These calculated values have been blurred a little, so none is exact

Q: What does approximate HSE06 hybrid DFT give for Sc incorporated on the Hf sublattice next to an interstitial Cu atom in m-HfO2?
A: The complex binding energy for Sc_Hf′ + Cu_i^•• → (Sc_Hf–Cu_i)^• (isolated defects minus complex) is 1.02 eV.

Task: estimate the approximate HSE06 hybrid DFT result for W incorporated on the Mo sublattice next to an interstitial H atom in 2H-MoS2 in P63/mmc.
Answer: complex binding energy for W_Mo^× + H_i′ → (W_Mo–H_i)′ (isolated defects minus complex) -0.42 eV

Task: estimate the approximate HSE06 hybrid DFT result for Mg incorporated on the Al sublattice next to S incorporated on the N sublattice in wurtzite AlN in P63mc.
Answer: complex binding energy for Mg_Al′ + S_N^• → (Mg_Al–S_N)^× (isolated defects minus complex) 0.51 eV

Q: What does approximate HSE06 hybrid DFT give for O incorporated on the C sublattice next to an interstitial O atom in 4H-SiC?
A: The complex binding energy for neutral pair from neutral constituents (isolated defects minus complex) is 4.97 eV.

Task: estimate the approximate HSE06 hybrid DFT result for a substitutional Ge atom next to a substitutional Te atom in diamond cubic Si.
Answer: complex binding energy for Fermi energy at the conduction band edge (isolated defects minus complex) 0.03 eV

Task: estimate the approximate HSE06 hybrid DFT result for a substitutional O atom next to a C interstitial in diamond (C).
Answer: complex binding energy for Fermi energy at the conduction band edge (isolated defects minus complex) 6.85 eV

Task: estimate the approximate HSE06 hybrid DFT result for Al on Y's site next to Ge on Y's site in cubic Y2O3 in Ia-3 (remark: some electrons of Al_Y–Ge_Y(-3) may be the host's own; some electrons of Ge_Y(-3) may be the host's own).
Answer: complex binding energy for Al_Y^× + Ge_Y′′′ → (Al_Y–Ge_Y)′′′ (isolated defects minus complex) 0.34 eV

Q: What does approximate HSE06 hybrid DFT give for B on Ga's site next to Mg on Ga's site in zinc-blende GaAs in F-43m?
A: The complex binding energy for Fermi energy at mid-gap (isolated defects minus complex) is 0.6 eV.

Task: estimate the approximate HSE06 hybrid DFT result for N on O's site next to W on In's site in InGaZnO4 in P2/m (an ordered alloy).
Answer: complex binding energy for N_O^× + W_In^•• → (N_O–W_In)^•• (isolated defects minus complex) 1.61 eV

Q: What does approximate HSE06 hybrid DFT give for W on Hf's site next to interstitial O in HfZrO4 in Pc (an ordered alloy) (remark: W_Hf–O_i(-5) may not be converged; some electrons of W_Hf–O_i(-5) may be the host's own; some electrons of W_Hf(-3) may be the host's own)?
A: The complex binding energy for W_Hf′′′ + O_i′′ → (W_Hf–O_i)′′′′′ (isolated defects minus complex) is -0.02 eV.

Task: estimate the approximate HSE06 hybrid DFT result for Sn incorporated on the Ga sublattice next to a missing N atom in wurtzite GaN in P63mc.
Answer: complex binding energy for Sn_Ga^• + V_N^• → (Sn_Ga–V_N)^•• (isolated defects minus complex) 0.54 eV

Q: What does approximate HSE06 hybrid DFT give for a missing Se atom next to a missing Se atom in 2H-WSe2 in P63/mmc?
A: The complex binding energy for V_Se′ + V_Se^× → (V_Se–V_Se)′ (isolated defects minus complex) is 0.23 eV.